Output of a DFT surrogate for materials that may not exist (not first-principles results)

Calculations on glassy Ge0.07As0.29S0.64 with ML-r²SCAN+D3 (remark: a learned potential made the glass) yield a ΔE_form of -0.1 eV/atom.

With ML-DFT-PBEsol, we obtain for the (211) surface of Ce4GeBi2 [I-42d] a specific surface energy of 0.9 J m-2.